{"compound": "amorphous Sn60Ga25W15 oxide", "method": "ML-r2SCAN+rVV10", "remark": "a learned potential made the glass", "mass density ρm [g/cm^3]": 6.34}
{"compound": "a-CoMoP (atomic ratio Co:Mo:P = 70:13:17)", "method": "ML-r²SCAN", "remark": "a learned potential made the glass", "mass density ρm [g/cm^3]": 8.54}